# A fitted model's guesses for materials that may not exist (not simulated directly)

Calculations on Ba2CuTeO6 (R-3) with ML-r²SCANh (remark: without LO-TO splitting) yield a maximum zone-center phonon frequency (no LO-TO splitting) of 703 cm⁻¹.
With ML-r2SCAN, we obtain for the (110) surface of Rb2Ba3Sr3Ca2B6N12 (P-1) a specific surface energy of 0.80 J/m².
With ML-r²SCAN+rVV10, we obtain for amorphous Hf90La10 oxynitride with 28% N (remark: a learned potential made the glass) a ρ of 9.45 g cm⁻³.
Calculations on Mg-site Ni in MgHf2O5 (Cmcm) with ML-r²SCAN with HSE06 band edges (remark: further charges may be stable) yield a charge-state transition level (1-/0) referenced to the VBM of 5.00 eV.
Calculations on LaAcBr6 (P2/c) with ML-r2SCAN yield a hole mass of 1.69 m_e.
Calculations on Sr2TaRu3 (C2/m) with ML-r2SCAN yield a bulk modulus of 75 GPa.
With ML-r2SCAN, we obtain for TlNbO4 (P2/c) a ΔE_f of -2.05 eV atom⁻¹.
Calculations on a (201)-oriented surface of Be4Ga3Si2As3Te4 (P222_1) with ML-r²SCAN+rVV10 yield a specific surface energy of 0.86 J/m².
With ML-r²SCAN with hybrid band edges, we obtain for InGaP2 with a Zr0.6Ca0.4O1.6 overlayer (remark: a learned potential made the glass; this method failed a lab check) a CBM of the insulator relative to the semiconductor of 1.78 eV.
With ML-DD-RSH-CAM, we obtain for a N monovacancy in KSrHfTaN4 (P4/nmm) (remark: further charges may be stable) a charge-state transition level (0/1+) referenced to the VBM of 2.51 eV.
With ML-r²SCAN+rVV10, we obtain for C12H13N3 (P-1) a ΔE_f of -0.01 eV atom⁻¹.
With ML-r2SCAN, we obtain for Ag5Tb4Si4O16F (P-3m1) (remark: without LO-TO splitting) a maximum zone-center phonon frequency (no LO-TO splitting) of 1026 cm⁻¹.